compound; space group; functional; cohesive energy [eV atom⁻¹]
Zn3Ga9Fe3Ni3Pd4; No. 164; ML-r²SCAN; 3.7
SrTiCuAs2; I-4m2; ML-r²SCAN; 4.1
Ca3Cd(O2)4; No. 148; ML-r²SCAN; 4.2
Ca2Mg12Ga14Mo7Pt3; R3m; ML-r²SCAN; 3.5